Ba3TeO6 (P-1) by an ML model of a calculation of effective masses (r2SCAN on HSE06's structure, without spin-orbit coupling) => ⟨mh*⟩ 5.3 m_e
rhombohedral BCo₈Y₃ (R3̄m, #166) by ML-DFT-r2SCAN => ħω_p 2.44 eV
ZnFe2O4 (I41/amd), Fe and Zn on each other's sites, charge: 0 by ML-r2SCAN+U => total energy change on exchanging the positions of two nearby atoms 0.58 eV
amorphous Mo59Pd33N8 by ML-DFT-r2SCAN (remark: a learned potential made the glass) => dens. 10.33 g/cm^3
junction between β-Al₀.₂₅In₀.₂₅Ga₁.₅O₃ and β-(InₓGa₁₋ₓ)₂O₃ (x = 0.125) on β-AlIn₀.₂₅Ga₀.₇₅O₃(2̄01) by an ML model of a dielectric-dependent hybrid with spin–orbit coupling (remark: this method failed a lab check) => conduction band offset ΔEc (positive if lower in β-Al₀.₂₅In₀.₂₅Ga₁.₅O₃) -0.15 eV
junction between In₀.₃₇₅Ga₀.₆₂₅As₀.₃₇₅Sb₀.₆₂₅ and AlSb on InAs(001) by ML-HSE06 with spin–orbit coupling (remark: this method failed a lab check) => valence band offset ΔEv (positive if lower in AlSb) 0.27 eV
Ba₂MgWO₆ (100)/SrSiO₃ (101̄) heterojunction by ML-r2SCAN+rVV10 with HSE06 band edges => valence band offset ΔEv (positive if lower in SrSiO₃) 1.17 eV
Nb₂C (011̄2) with a CuAu (101) overlayer by ML-r2SCAN+rVV10 (remark: this method failed a lab check) => work of interfacial separation per unit area 3.17 J/m2
monoclinic yttrium indium oxide (Y₇InO₁₂) (C2/c, #15) by ML-DFT-r2SCAN => high-frequency dielectric constant ε∞ 3.81
tetragonal cesium thorium fluoride (CsThF₅) (I4₁/a, #88) by ML-DFT-r2SCAN => bulk modulus B 54 GPa
a-Al-Mg-O-N (cation ratio Al:Mg = 88:12, N/(N+O) = 0.16) by ML-r2SCAN+rVV10 (remark: a learned potential made the glass) => E_form -2.86 eV per atom
two-layer GeBr₂ by ML-r2SCAN+rVV10 (remark: this method failed a lab check) => separation work 0.206 J/m2
Ta(110) on W-ended WC(0001) (tungsten carbide structure) by ML-r2SCAN+rVV10 (remark: this method failed a lab check) => work of interfacial separation per unit area 5.60 J/m2
a-Si-Mg-O-N (cation ratio Si:Mg = 93:7, N/(N+O) = 0.34) by ML-DFT-r2SCAN (remark: a learned potential made the glass) => predicted band gap Eg including band-tail states 3.64 eV
orthorhombic ordered Sr₀.₅Ba₀.₅Ta₂O₆ (Cmmm, #65), (010) facet by ML-DFT-r2SCAN => ionization potential 6.40 eV
trigonal iron thiogallate, (101̄2) facet by ML-DFT-r2SCAN => surface energy 0.34 J/m2